These calculated values have been blurred a little, so none is exact

approximate DFT-r2SCAN gives Na hopping between interstitial positions in wurtzite GaN (1+ charge state) a [0 0 1] migration barrier of 2.78 eV.
approximate DFT-r2SCAN gives Be hopping between interstitial positions in polar orthorhombic HfO2 (2+ charge state) a [0 0 1] migration barrier of 1.26 eV.
approximate DFT-HSE06 gives a Mg atom occupying a Si lattice site neighboring a Mg atom occupying a Si lattice site in β-Si3N4 (remark: the host may rearrange around Mg_Si–Mg_Si(+1); a lower state of Mg_Si–Mg_Si(+1) may be missing) a pairing energy (energy released on pairing) for p-type limit, E_F = E_v of 1.93 eV.